Surrogate-model predictions for possibly hypothetical materials (not simulated directly).

According to ML-DFT-r2SCAN, Ba2YbIrO6 (110) (Fm-3m) has a surface energy per unit area of 1.34 J m⁻².

At the ML-DFT-r2SCAN level, Y9Sn4Se10 (Cm) shows a predicted E_g of 0.00 eV.